# Estimates from a network trained on simulations (not simulated directly)

formula  space group  system  functional  remark  result
C  P63/mmc  dilute Ag solute  ML-r2SCAN+rVV10  -  heat of solution from its element 7.6 eV
triclinic CoGa3Al8Sb12  P1, #1  (100) surface  ML-r2SCAN+rVV10  -  surface energy 0.8 J/m2
monoclinic Ca6YTa2Te9  P21/c, #14  -  ML-r2SCAN+rVV10  -  bulk modulus 49 GPa
MnPd2O6  Pnnm  -  ML-HSE06  -  predicted band gap 1.4 eV
tetragonal Tb2Hf2O5Se2  I4/mmm, #139  fluorine substituting for oxygen, growth conditions most conducive to defect formation  ML-r2SCAN with HSE06 band edges  further charges may be stable  formation energy with Fermi level in mid gap 0.4 eV
orthorhombic Sc4Ta2Ti3Al19  Pmmm, #47  -  ML-r2SCAN  -  formation energy -0.4 eV/atom
hexagonal PrRh6Si4  P-6m2, #187  -  ML-r2SCAN  -  plasma frequency 3.2 eV
ErV3Ag3O9  P-1  -  ML-r2SCAN  4f levels left out  predicted band gap 0.1 eV
trigonal EuHg3Bi4Pt4  P-3, #147  (0001) surface  ML-PBEsol  -  surface energy 0.5 J/m2
AlSb0.875As0.125–In0.8125Al0.1875As0.3125P0.6875 heterointerface, (001) orientation, at the in-plane lattice constant of InP  -  -  ML-HSE06+SOC  this method failed a lab check  electron barrier from the first layer into the second -0.5 eV
tetragonal In8MoAs7S32  I-4, #82  missing sulfur atom, growth conditions most conducive to defect formation  ML-r2SCAN+rVV10 with HSE06 band edges  further charges may be stable  formation energy with Fermi level in mid gap 1.0 eV
trigonal Ga2Cr4O9  P-3c1, #165  -  ML-r2SCAN+U  -  electron effective mass 4 m_e